Estimates for ideal, clean interfaces

[estimated r2SCAN+rVV10] HfGe₂ (021) on a LiF (100) substrate (remark: this method failed a lab check: work of separation): work of separation per unit area = 0.26 J/m²
[estimated r2SCAN+rVV10] P4/mmm MnPt(001) on R-3m RbErS2(0001) (remark: this method failed a lab check: work of separation): work of separation per unit area = 0.37 J/m²
[estimated r2SCAN+rVV10] Ba₂HfS₄ (001) on a SiC₂N₄ (100) substrate: work of separation per unit area = 0.53 J/m²
[estimated r2SCAN+rVV10] BAs (110) on a Li₂Se (110) substrate: work of separation per unit area = 0.43 J/m²
[estimated r2SCAN+rVV10] ScB₁₂ (110) on a ZrSe₃ (001) substrate (remark: this method failed a lab check: work of separation): work of separation per unit area = 1.36 J/m²
[estimated r2SCAN+rVV10] Tc (0001) on a NdGa₂ (101̄1) substrate: work of separation per unit area = 3.38 J/m²
[estimated r2SCAN+rVV10] MgIn₂S₄ (100) on a LaN (100) substrate: work of separation per unit area = 0.76 J/m²
[estimated r2SCAN+rVV10] In(101) on RuB2(110) (ruthenium diboride structure) (remark: this method has passed no lab check, and failed one on pairs that react): interface separation energy = 1.8 J/m²